# Estimates from a network trained on simulations for possibly hypothetical materials

(10-17) AlCrO4F surface (space group R3m, #160)
functional: ML-r²SCAN+rVV10
valence band maximum below the vacuum level: 8.6 eV

(-111) BeZnCr4S4O4 surface (space group P-1, #2)
functional: ML-RPBE
O adsorption energy (RPBE): 0.5 eV

(110) inverse spinel Co2TiO4 surface (space group Imma, #74)
functional: ML-DFT-r2SCAN
surface energy σ: 1.1 J/m2

(331) IrGaGe surface (space group F-43m, #216)
functional: ML-DFT-r2SCAN
work function Φ: 4.6 eV

amorphous Sb34Ge14Se52
functional: ML-r²SCAN+rVV10
remark: a learned potential made the glass
Young's modulus: 21 GPa

Cd2BiTaO6 (space group Cmc21, #36), for T = 300 K
functional: ML-DFT-r2SCAN
monoisotopic lattice thermal conductivity: 1.2 W/(m·K)

Y5Ti3N8 (space group R-3m, #166)
functional: ML-DFT-r2SCAN
estimated band gap: 0.0 eV

(110) Rb2SnF6 surface (space group Fm-3m, #225), from the bulk band edges
functional: ML-r²SCAN+rVV10
valence band maximum below the vacuum level: 9.6 eV

RhTe on Ga2AsP(001)
functional: ML-DFT-r2SCAN
interface energy E_int: 0.6 J/m2

amorphous SiO2/HfO2 with an oxide layer of 50% B and 50% Sc
functional: ML-DFT-r2SCAN
remark: a learned potential made the glass; this method failed a lab check; the HfO2 is largely crystalline
ΔVT: -0.17 V

amorphous silicon titanium oxide (Ti/(Si+Ti) = 0.18)
functional: ML-DFT-r2SCAN
remark: a learned potential made the glass
estimated band gap including tail states: 3.8 eV

Ti5TaO12 (space group C2/m, #12)
functional: ML-r²SCAN, quasi-harmonic to first order
average linear CTE at 300 K (r2SCAN): 9 ppm/°C

Cc Cu2SiSe3(010) on Cmc21 SrBi2Ta2O9(100)
functional: ML-r²SCAN+rVV10
remark: this method failed a lab check
interface separation energy: 1.2 J/m2

BaSi2O5 (space group Pnma, #62), La_Ba, at the defect's most favorable μ limit
functional: ML-r²SCAN with HSE06 band edges
remark: further charges may be stable
formation energy with the Fermi level at midgap: -0.6 eV

Zr6PdZn (space group I4/mmm, #139)
functional: ML-DFT-r2SCAN
modulus of rigidity (G): 42 GPa

Ni(111) on an In2O3(110) (bixbyite type) substrate
functional: ML-r²SCAN+rVV10 with HSE06 band edges
Schottky barrier to the conduction band: -0.1 eV